# Properties predicted by machine learning for possibly hypothetical materials (not first-principles results)

ML-HSE run on Ag2CdSiTeSe3 (Cm) finished: ε_∞ = 7.0
ML-r²SCANh run on barium beryllium sulfide (BaBeS2) (Pmc2_1) finished: ε_∞ = 4.7
ML-HSE run on Mn2P4O13 (P2_1/c) finished: ε_∞ = 2.9
ML-r²SCAN+U and HSE06 run on Sr2YAlCo2F18 (P-1) finished: ε_∞ = 2.5
ML-r²SCAN run on SrZnSiS4 (Ama2) finished: ε_∞ = 4.6
ML-HSE run on manganese thallium indium iodide (Mn3Tl4In2I12) (I-42m) finished: ε_∞ = 5.2
ML-PBEsol+U run on Ba6SrMg2Pt2O14 (C2/c) finished: ε_∞ = 6.5
ML-r²SCAN run on In28Ga3BO48 (P-1) finished: r2SCAN-calculated ε_inf = 4.3
ML-r²SCAN run on Ba2InO3Br (P4/nmm) finished: ε_∞ = 3.9
ML-r²SCAN run on calcium zinc titanium oxide (CaZnTi2O6) (C2/c) finished: ε_∞ = 3.9
ML-r²SCAN run on magnesium thioaluminate (MgAl2S4) (Pnma) finished: r2SCAN-calculated ε_inf = 4.9
ML-r²SCANh run on calcium barium cadmium oxide (Ca15Ba4CdO20) (P2_12_12_1) finished: ε_∞ = 3.6
ML-HSE run on calcium niobium titanium nitride (Ca7NbTi2N9) (P2_1/m) finished: ε_∞ = 5.4
ML-HSE run on CsAuGe2Cl6 (Cm) finished: ε_∞ = 3.1
ML-HSE run on CdNiPt3O8 (R-3m) finished: ε_∞ = 5.3
ML-HSE run on thallium strontium oxide (Tl2SrO2) (P6_3/mmc) finished: ε_∞ = 6.1
ML-HSE run on DyZnAsO (R-3m) finished: ε_∞ = 8.0
ML-HSE run on AlV4Fe3AsO15 (P4_2nm) finished: ε_∞ = 5.2
ML-r²SCAN+U and HSE06 run on SrBe3Ga2Sb8O25 (P1) finished: ε_∞ = 4.0
ML-HSE run on CsSiNbTe5 (P-1) finished: ε_∞ = 11
ML-HSE run on Cu3VTe2Se2 (Cmm2) finished: ε_∞ = 8
ML-r²SCAN run on ScAl2InMo2As2O12 (C2/c) finished: r2SCAN-calculated ε_inf = 4.3
ML-HSE run on NaLa3SiS7 (P63) finished: ε_∞ = 5.8
ML-r²SCAN run on lithium lutetium oxide (LiLuO2) (I4_1/amd) finished: r2SCAN-calculated ε_inf = 3.6
ML-r²SCAN+U and HSE06 run on manganese iron vanadium oxide (Mn2FeVO6) (R3) finished: ε_∞ = 6.6
ML-r²SCAN run on CsAsCrO6 (P312) finished: r2SCAN-calculated ε_inf = 4.3
ML-r²SCAN run on CsCrS3F (C2/m) finished: ε_∞ = 4.1
ML-r²SCANh run on Lu3Ga5O12 (Ia-3d) finished: ε_∞ = 3.7
ML-HSE run on Tl2Fe(H2S2O7)2·2H2O (P-1) finished: ε_∞ = 2.6
ML-HSE run on CrTiTaO6 (P42nm) finished: ε_∞ = 5.3
ML-HSE run on ordered Bi2Te1.5S1.5 (P-1) finished: ε_∞ = 17
ML-r²SCAN+U and HSE06 run on Y2MnSbO7 (Imma) finished: ε_∞ = 4.2